DySiO3 (space group P-31m, #162), (10-10) slab by ML-DFT (r2SCAN) (remark: 4f levels left out) => E_vac − E_VBM 5.22 eV
non-crystalline Y0.42Al0.3Si0.28O1.64 by ML-hybrid DFT (HSE06) (remark: a learned potential made the glass) => predicted E_g (with band tails) 5.52 eV
tetragonal BaHfN2(001)/tetragonal MgSiAs2(001) heterojunction by ML-r2SCAN+rVV10 with HSE06 band edges => VBO (BaHfN2 − MgSiAs2) 0.47 eV
Na5IO6 (space group R-3c, #167) by ML-DFT (r2SCAN) => G-modulus 39.5 GPa
MoLaS2O2 (space group Pm, #6) by ML-r2SCAN+rVV10 => predicted bandgap 0.20 eV
MoO2Br2·H2O (space group Pmn21, #31) by ML-r2SCAN+rVV10 => G-modulus 11.6 GPa
ordered Cs0.5Li0.5GdTe2 (space group Cmcm, #63), at 300 K by ML-r2SCAN+rVV10 => isotopically pure lattice thermal conductivity 1.66 W/mK
ScBaSe2F (space group P4/mmm, #123) by ML-hybrid DFT (HSE06) => electronic dielectric constant 5.73
single-layer PtTe2 on a ZrTe2 electrode by ML-r2SCAN+rVV10 with HSE06 band edges (remark: this method failed a lab check) => n-type SBH 0.88 eV
non-crystalline Si0.59Y0.37Ti0.04O1.815 by an ML model of a learned potential => mass per unit volume 3.40 g cm⁻³
ZnSn3N2 (space group P63/mmc), (10-10) surface by ML-DFT (r2SCAN) => H adsorption energy (r2SCAN) -0.29 eV
PtRhCoFe6Mn (space group P4mm, #99), (110) slab by ML-DFT (r2SCAN) => electron work function 4.74 eV
CdSe/GaSb0.6875As0.3125 interface (substrate: InAs(001)) by ML-HSE06 with spin–orbit coupling (remark: this method failed a lab check) => VBO (CdSe − GaAs0.3125Sb0.6875) -1.35 eV
InBi3Se6 (space group Cmc21, #36), carbon dopant on a bismuth site by ML-r2SCAN+rVV10 with HSE06 band edges (remark: further charges may be stable) => (+/0) thermodynamic transition level above the valence band edge 0.55 eV
non-crystalline Ga10Ge34S45Sb11 by ML-r2SCAN+rVV10 (remark: a learned potential made the glass) => density (d) 4.06 g cm⁻³
Pr4O8PI (space group Pmn21, #31) by ML-DFT (r2SCAN) => static dielectric constant 16.9
Ta4As3 (space group C2/m, #12) by ML-r2SCAN+rVV10 => Drude plasma frequency 2.82 eV
RuRh3TiP4 (space group C2/m, #12) by ML-r2SCAN+rVV10 => ΔE_f -0.80 eV atom⁻¹
Sr4Te3 (space group I-43d, #220), (211) slab by ML-RPBE => ΔE_N (RPBE) -1.05 eV
CdAg2GeSe4 (space group Pna21, #33) by ML-G0W0 with spin-orbit coupling => predicted bandgap 1.20 eV
Bi(0001) on ZnF2(100) (rutile structure) by ML-r2SCAN+rVV10 with HSE06 band edges => n-type SBH 0.47 eV
single-layer GaSe on a Sb(01-12) electrode by ML-r2SCAN+rVV10 with HSE06 band edges (remark: this method failed a lab check) => n-type SBH 0.86 eV
AlLa3O (space group Cmcm, #63) by ML-hybrid DFT (HSE06) => predicted bandgap 0.00 eV
cubic BeS(110)/cubic CrN(100) heterojunction by ML-r2SCAN+rVV10 with HSE06 band edges => VBO (BeS − CrN) -1.40 eV
SbSn7 (space group P-43m) by ML-DFT (r2SCAN) => unscreened plasma frequency ω_p from the r²SCAN functional 2.61 eV
elemental antimony (space group R-3m, #166), dilute Ag impurity by ML-r2SCAN+rVV10 => heat of solution with respect to the pure elemental solute 0.87 eV
non-crystalline Sr0.52Si0.42Y0.06OxNy (N/(N+O) = 0.13) by ML-DFT (r2SCAN) (remark: a learned potential made the glass) => formation energy E_f -2.95 eV atom⁻¹
ordered Cs0.5Li0.5PO3 (space group Fdd2, #43), vacant phosphorus site by ML-hybrid DFT (HSE06) (remark: further charges may be stable) => (+/0) thermodynamic transition level above the valence band edge 2.25 eV
Ag4ThYC2 (space group R-3m, #166), (01-18) slab by ML-DFT (r2SCAN) => E_surf 0.97 J m⁻²
Pt4Pd8Ti3Sc6Y3 (space group P-3m1, #164) by ML-r2SCAN+rVV10 => predicted bandgap 0.00 eV
AlO2 (space group Pca21, #29) by ML-r2SCAN+U => average electron effective mass 3.0 mₑ
bilayer LiSbS by ML-r2SCAN+rVV10 (remark: this method failed a lab check) => work of separation 0.338 J m⁻²